Neural-network predictions for possibly hypothetical materials:

ML-r2SCAN + spin-orbit coupling gives Sr3WO5Br2 [#63] a r2SCAN gap with the coupling of 4.0 eV.
ML-DFT (r2SCAN) predicts that Ca23AgHf4O32 [#10] has a total infrared intensity of 28619 km/mol.